Within ML-r²SCAN+U+rVV10, a (11$\bar{1}$)-oriented surface of Al$_4$B$_6$Cd$_6$O$_{30}$Zn$_9$ [P1, No. 1] is found to have a surface formation energy of 1.2 J m⁻².